Rough figures, taken from calculations and perturbed at random

Task: estimate the approximate r2SCAN result for Ga migration by the vacancy mechanism in La2O3 [P-3m1] (hexagonal, on La's site, paired with a vacancy of La, charge -3).
Answer: barrier to migration along the (0 0 1) plane 1.7 eV